Surrogate-model predictions

compound, functional, remark, work of separation [J/m²]
ZrO₂(110) (polar orthorhombic hafnia structure)/Mg(0001) interface, ML-r²SCAN+rVV10, this method failed a lab check: a work of adhesion's change between two substrates, 1.12
Fd-3m LuRh2(110) on Pm-3n Nb3Sn(110), ML-r²SCAN+rVV10, -, 5.87